## orthorhombic Ir-Ce compound Ir4Ce [Pmn21, No. 31]
ML-DFT-r2SCAN results
DOS at the Fermi level: 0.81 per eV per atom

## orthorhombic Sc-Fe-Al compound Sc3Fe4Al4 [Immm, No. 71]
ML-DFT-r2SCAN results
DOS at the Fermi level: 0.607 per eV per atom

## Y3GaSi [Cmmm]
ML-DFT-r2SCAN results
DOS at the Fermi level: 0.438 per eV per atom

## cubic Gd-Hg compound GdHg [Pm-3m, No. 221]
ML-DFT-r2SCAN results
DOS at the Fermi level: 0.672 per eV per atom